Estimates, from a fitted model

For each compound: ML-estimated E_g [electron-volts]; ML-estimated Debye temperature [K]; ML-estimated volume per atom [Å^3]; ML-estimated formation enthalpy [eV per atom]
Ca2CrBr0.08Cl0.92O4: 1.82, 370, 15.6, -2.72
Ga0.999Mg0.001N: 3.38, 630, 11.5, -0.75
CsGeI2.9Cl0.1: 1.65, 120, 43, -0.95
EuIr4Al2Ge4: 0.36, 280, 17.3, -0.69
Tl2BiP2S6.9Te0.1: 1.79, 170, 25, -0.40
Dy2CuO4: 1.60, 380, 12.4, -3.03
PbSe0.87S0.13: 0.22, 170, 28, -0.49
LaVRe5O16: 0.59, 410, 12.2, -2.07